| compound | space group | functional | electrical resistivity at 300 K [μΩ·cm] |
|---|---|---|---|
| MgCr$_4$Ni$_4$Ge$_{24}$Sb | P4/mbm, no. 127 | ML-r²SCAN | 95 |
| Pa2S | P63/mmc | ML-PBEsol with spin–orbit coupling | 49 |
| TiNiP2 | Pnma | ML-r²SCAN | 34 |
| ScNi2Sb2 | P4/nmm | ML-GGA-PBEsol | 36 |
| Al$_2$RhO$_5$ | P4/mmm, no. 123 | ML-r²SCAN | 35 |
| yttrium platinum borocarbide (YPt$_2$B$_2$C) | I4/mmm, no. 139 | ML-r²SCAN | 48 |
| MnCuSi$_2$ | P4/nmm, no. 129 | ML-r²SCAN | 30 |
| ThBe2 | P6/mmm | ML-r²SCAN | 40 |
| WIr | Pmma, no. 51 | ML-PBEsol with spin–orbit coupling | 12 |
| Sr$_4$IrAu$_2$O$_4$ | C2/m, no. 12 | ML-PBEsol with spin–orbit coupling | 41 |
| YbPdAl$_2$ | Cmcm, no. 63 | ML-r²SCAN | 16 |
| Na$_3$Ca$_3$Mg$_2$Tl$_4$In$_3$ | P6$_3$/mmc, no. 194 | ML-r²SCAN | 64 |
| LaRhZn$_4$ | P3, no. 143 | ML-r²SCAN | 72 |
| BaZr2N3 | Immm | ML-GGA-PBEsol | 41 |
| YAg$_2$ | I4/mmm, no. 139 | ML-r²SCAN | 11 |
| SnIr$_2$O$_6$ | Pmn2$_1$, no. 31 | ML-r²SCAN | 45 |
| Sr$_8$As$_3$Se$_4$ | C2/m, no. 12 | ML-r²SCAN | 112 |
| NaTi$_3$V$_2$C$_4$ | P$\bar{3}$m1, no. 164 | ML-GGA-PBEsol | 31 |
| PuSb$_3$Pt | P1, no. 1 | ML-r²SCAN | 94 |
| LaPdAu | Cmcm | ML-GGA-PBEsol | 29 |
| Si3Ni10Ge8Pt2 | P3m1 | ML-r²SCAN | 17 |
| Zn$_2$AgPt$_3$W$_2$ | Cmmm, no. 65 | ML-r²SCAN | 13 |
| Ca$_2$Ni$_3$ | P$\bar{3}$m1, no. 164 | ML-r²SCAN | 15 |
| Mg$_2$HfN$_2$ | P$\bar{3}$m1, no. 164 | ML-r²SCAN | 13 |